Estimates, from a fitted model

Table. ML-estimated melting point [K].
orthorhombic PF3 (trifluorophosphine) (P212121) is 190
Co8Sn9Y26 is 1400
AlTi2 is 1800
W8Ga41 is 940
Mn3Y2O6 is 1900
tetragonal PdCs3Br5 (P41) is 760
Y5CuSi4 is 2000
ErCoRu5 is 1800